Estimates, from a fitted model

Table. ML-estimated electron affinity [eV].
Mn0.8Sn1.2N2 = 3.9
Cs6NaCr4Br19 = 3.9
Zr1.03O1.9P0.1 = 3.0
Sr0.3Ca0.7O = 0.65
BaCu2SnTe4 = 4.0
S0.4Te0.6 = 4.4
AlH5CO3N2 = 1.3
NaTl2IrC6S6 (Fm-3m) = 3.1
CeZnSe2 = 3.6
Rb2P6Pt3S19 = 3.9
ordered K2NaSb0.75P0.25 = 1.6
In0.29La0.71N = 2.2
TiAs2C6I2H16 = 3.4
Ca5Ga6Se13S = 3.6
Cs3P (P63/mmc) = 0.64
Sr2Li2Te3 = 2.1
AsH3I2N2O4 = 3.8
NaSnBr3 = 3.0
Eu0.38Sr0.57Zn2P2 (P-3m1) = 3.3
O2Cl = 3.7
CsBaCl3 = 0.63
S5Se2Si2Sr3 = 2.3
EuCdSe2 = 3.8
Sr4NaGe3O10Cl = 1.6
Rb9InGaSb5 = 1.8
Mo2O11Sr5 = 2.5
Cs3Lu2F9 = -0.24
Si1.62Sn0.38N2 (P63mc) = 2.7
CdHg4C6Zn6Br4N6 = 3.3
SnH6NOF3 = 2.1
CsYbRh2S5 = 3.9